Surrogate-model predictions

* bixbyite In2O3, S_O substitutional defect paired with a vacant In site at nearest-neighbour distance: ML-estimated HSE06 pair binding energy for a Fermi level at mid-gap 5.26 eV
* molybdenite (MoS2) [P63/mmc], complex of the O interstitial and Zn on the Mo sublattice at nearest-neighbour separation: surrogate HSE06 binding energy associated with Zn_Mo(-1) + O_i(0) → Zn_Mo–O_i(-1) 0.31 eV
* wurtzite ZnO, vacancy of O next to interstitial Fe: ML-estimated HSE06 binding energy (positive if they attract) (v_O(+2) + Fe_i(+1) → v_O–Fe_i(+3)) -0.48 eV
* monoclinic HfO2, C at an O site paired with W substituting for Hf: estimated HSE06 equilibrium binding energy at mid-gap 2.51 eV
* fluorite CeO2, Mg_Ce substitutional defect adjacent to interstitial F: surrogate HSE06 binding energy with pair and constituents neutral 0.37 eV
* rock-salt MgO, Na on Mg's site next to interstitial Cu: ML-estimated HSE06 binding energy (attraction positive) for Na_Mg(-1) + Cu_i(-1) → Na_Mg–Cu_i(-2) -0.12 eV
* zinc-blende CdTe, 1NN complex of a single Ag atom replacing Cd with Be substituting for Cd: ML-HSE06 Fermi-level-dependent binding energy at the conduction band's bottom 0.05 eV
* zinc-blende GaAs, first-neighbour pair formed by a single Na interstitial and substitutional S on the As site: estimated HSE06 binding energy of the complex formed via S_As(+1) + Na_i(+1) + 2 e⁻ → S_As–Na_i(0) 0.04 eV
* beta-Si3N4 [P63/m], aluminum replacing a silicon atom paired with zirconium at a silicon site: ML-predicted HSE06 neutral binding energy 0.07 eV
* wurtzite AlN, nearest-neighbour configuration of a single Li atom replacing Al and the Al_i defect: ML-HSE06 binding energy (positive if they attract) (Li_Al(-2) + Al_i(+1) → Li_Al–Al_i(-1)) 2.33 eV
* β-Ga2O3, Cl on O's site next to interstitial Mn: ML-predicted HSE06 energy lowering upon pairing, Cl_O(+1) + Mn_i(+2) → Cl_O–Mn_i(+3) -1.03 eV
* 4H-silicon carbide, complex of a vanadium-on-silicon substitution and an arsenic-on-carbon substitution: estimated HSE06 binding energy (positive if they attract) (between neutral defects) 2.37 eV
* HfSiO4 [I41/amd], Sb atom occupying a Hf site beside C substituting for Si: ML-predicted HSE06 binding energy (positive if they attract) (C_Si(+1) + Sb_Hf(+1) → C_Si–Sb_Hf(+2)) -0.09 eV
* litharge-type SnO, nearest-neighbour configuration of Hf at a site normally held by Sn and Cl at a site normally held by O: surrogate HSE06 binding energy (positive if they attract) (Cl_O(+1) + Hf_Sn(0) → Cl_O–Hf_Sn(+1)) 0 eV
* rutile SnO2 [P42/mnm], Sc substituting for Sn and the As-on-Sn substitution side by side: ML-predicted HSE06 binding energy in the neutral charge state 2.72 eV
* cubic Y2O3 [Ia-3], La_Y-Si_Y pair: surrogate HSE06 pair binding energy for a Fermi level at the conduction band's bottom 0.31 eV
* zinc-blende InP [F-43m], complex of Cl on the P site and substitutional Zn on the In sublattice: ML-estimated HSE06 binding energy (positive if they attract) (between neutral defects) 1.89 eV
* wurtzite BeO, N on the O sublattice adjacent to an empty O lattice site: surrogate HSE06 equilibrium binding energy at the conduction band's bottom -2.34 eV
* α-Al2O3, complex of Ca replacing an Al atom and interstitial O: ML-estimated HSE06 binding energy (positive if they attract) (Ca_Al(-1) + O_i(0) → Ca_Al–O_i(-1)) 0.65 eV
* InGaZnO4 [P2/m], complex formed by a substitutional Sr impurity at the Ga site and a vanadium interstitial defect, compositionally ordered alloy: surrogate DFT-HSE06 binding energy (Sr_Ga⁻ + vanadium_i⁺ ⇌ (Sr_Ga–vanadium_i)⁰, > 0 is attractive) 0.69 eV
* anatase TiO2, complex of F at an O site and a Mn_i interstitial: ML-HSE06 fixed-charge binding energy for F_O(+1) + Mn_i(+6) → F_O–Mn_i(+7) -0.83 eV
* hexagonal GaN, Nb on Ga's site next to interstitial Na: estimated HSE06 binding energy, neutral complex from neutral partners 0.27 eV
* SiGe, ordered as zinc blende (the real alloy is random), first-neighbour pair formed by one Cr atom in an interstitial position and a vacant Ge site: ML-estimated HSE06 pair binding energy for a Fermi level at the conduction band's bottom 2.65 eV
* In0.5Ga0.5As, with In and Ga in alternate (001) planes (the real alloy is mostly random), substitutional Zn on the In site with the Sc_Ga substitutional defect as its nearest neighbour: ML-HSE06 binding energy (positive if they attract) (Sc_Ga(0) + Zn_In(-1) → Sc_Ga–Zn_In(-1)) 0.03 eV